# Machine-learning estimates for possibly hypothetical materials (not simulated directly)

crystal & symmetry & theory & remark & result \\
\hline
Ac (100)/Si (111), coincidence cell 3 & - & ML-r2SCAN+rVV10 & this method failed a lab check & work of separation per unit area 2.54 J/m2 \\
PtTe₂ (0001) on a Ge₂Sb₂Te₅ (0001) substrate & - & ML-r2SCAN+rVV10 with HSE06 band edges & this method failed a lab check & ΦBn 0.09 eV \\
VRh3 on Ga2AsSb(110) & - & ML-DFT (r2SCAN) & - & interface energy E_int 0.32 J/m2 \\
Cu (110)/monolayer MoSe₂ contact & - & ML-r2SCAN+rVV10 & - & work of separation without relaxation 1.01 J/m2 \\
interface of AlAsSb (43.75% Sb) with In₀.₄₃₇₅Al₀.₃₇₅Ga₀.₁₈₇₅As₀.₅P₀.₅ on InP(001) & - & ML-HSE06 + spin-orbit coupling & this method failed a lab check & valence-band offset (AlAs₀.₅₆₂₅Sb₀.₄₃₇₅ minus In₀.₄₃₇₅Al₀.₃₇₅Ga₀.₁₈₇₅As₀.₅P₀.₅) 0.24 eV \\
interface of In₀.₅Ga₀.₅As₀.₇₅Sb₀.₂₅ with In₀.₁₂₅Ga₀.₈₇₅As₀.₃₁₂₅Sb₀.₆₈₇₅ on InP(001) & - & ML-HSE06 + spin-orbit coupling & this method failed a lab check & valence-band offset (In₀.₅Ga₀.₅As₀.₇₅Sb₀.₂₅ minus In₀.₁₂₅Ga₀.₈₇₅As₀.₃₁₂₅Sb₀.₆₈₇₅) -0.31 eV \\
Nb₃Gd₂NaO₁₀ & Pmc2₁, #26 & ML-r2SCANh & - & estimated E_gap 0.93 eV \\
Ga₈Co₉Sb₂ (001) & P1̄, #2 & ML-RPBE & - & energy of chlorine adsorption with the revised Perdew–Burke–Ernzerhof (RPBE) functional -0.01 eV \\